Compound & Functional & Remark & Electron barrier [eV] \\
\hline
P6/mmm TaB2(10-11) on P-4m2 AlGaAs2(100) [zincblende (110)] & ML-r2SCAN+rVV10 with HSE06 band edges & this method failed a lab check & 0.7 \\